According to ML-r²SCAN+rVV10 with HSE06 band edges, NiAl(110) bonded to CdF2(111) has a Schottky barrier Φ_n of 0.18 eV.
At the ML-r²SCAN, quasi-harmonic to first order level, Th2Cu8Ni6Te4Au3 (P4/nmm) shows a direction-averaged linear expansion coefficient α_L(300 K) computed with the r2SCAN functional of 15.6 ppm/K.
According to ML-DFT-r2SCAN, YNiMnGe2 (I-4m2) has an estimated energy gap of 0.00 eV.
According to ML-DFT-PBEsol, a (010)-oriented Sn6InBa surface (Amm2) has a surface energy of 0.46 J/m².
According to ML-r²SCAN+rVV10 with HSE06 band edges, Cu(111) bonded to LaScO3(100) has a Schottky barrier Φ_n of 2.44 eV.
At the ML-DFT-r2SCAN level, the (10-10) surface of Li4MgN2 (R-3m) shows an ionization potential (IP) of 2.67 eV.
According to ML-r²SCAN with hybrid band edges, the interface between a-Sc0.5Si0.5O1.07N0.46 and Si (remark: a learned potential made the glass; this method failed a lab check) has a ΔE_c (Sc0.5Si0.5O1.07N0.46 relative to Si) of 1.69 eV.
According to ML-r²SCAN with HSE06 band edges, Si(111) with a ScGa2 overlayer, with segregated W (remark: this method failed a lab check) has a Schottky barrier Φ_n of 0.29 eV.
According to ML-DFT-r2SCAN, Cs3Lu2Th9Ti2N16 (R-3m) has a room-temperature resistivity of 58 micro-ohm cm.
According to ML-DFT-r2SCAN, MoSn7Zn9TiN18 (R-3m) has an enthalpy of formation of -0.12 eV per atom.
At the ML-r²SCAN+rVV10 level, trigonal ZrS2(0001)/B2 TmTl(111) (remark: this method failed a lab check) shows an interfacial work of separation of 1.77 J/m².
According to ML-r²SCAN+rVV10, ZnRbP (C2/c) (temperature: 300) has an isotope-pure κ_ph at room temperature, averaged over directions (BTE, r2SCAN) of 2.93 W/(m K).
At the ML-DFT-r2SCAN level, amorphous Hf38Au35Bi18Ca9 oxide (remark: a learned potential made the glass) shows a dielectric constant κ (static) of 19.2.
According to ML-HSE06 with spin–orbit coupling, the GaAs1−xSbx (x = 0.5)/AlP heterojunction, (001) orientation, at the in-plane lattice constant of In0.5Al0.5As (remark: this method failed a lab check) has a valence band offset of GaAs0.5Sb0.5 with respect to AlP of 1.06 eV.
According to ML-r²SCAN with HSE06 band edges, phosphorus substituting for oxygen in Ti2ZrPb3O9 (Cm) (optimal growth conditions for forming the defect) (remark: further charges may be stable) has a ΔH_f (E_F = E_VBM + E_g/2) of 4.09 eV.
At the ML-DFT-r2SCAN level, an amorphous SiO2/HfO2 stack with an oxide layer whose cations are 50% gallium and 50% lutetium (remark: a learned potential made the glass; this method failed a lab check; the HfO2 is largely crystalline) shows a ΔV_T of -0.078 V.
According to ML-r²SCAN+rVV10, amorphous Ta58Pb38Lu4 oxide (remark: a learned potential made the glass) has a density of 8.07 g/cm^3.
At the ML-DFT-HSE06 level, lead substituting for bismuth in high-temperature monoclinic BiPO4 (remark: further charges may be stable) shows an E(+1/0) - E_VBM of 0.94 eV.
According to an ML model of the study of adsorption in HSE06+D4 (starting from r²SCAN's structures), a (102)-oriented GaLiGe2As4 surface (I-42m) has a ΔE_ads of H (HSE06-D4) of -0.50 eV.
At the ML-r²SCAN+rVV10 with HSE06 band edges level, the Sb(0001)/ML WSSe (Se side down) contact (remark: this method failed a lab check) shows a Schottky barrier Φ_n of 0.78 eV.
At the ML-DFT-r2SCAN level, Zr2NbRu3 (Cmmm) shows an enthalpy of formation of -0.53 eV per atom.
At the ML-DFT-r2SCAN level, the (001) surface of CdP3O3F5 (Pmma) shows an ionization potential (IP) of 6.64 eV.
According to ML-r²SCAN+rVV10, a (10-1)-oriented LaKP2S6 surface (P2_1/c) has a surface energy of 0.31 J/m².
At the ML-DFT-r2SCAN level, RbPd2Ge2 (I4/mmm) shows a shear modulus G of 15.6 GPa.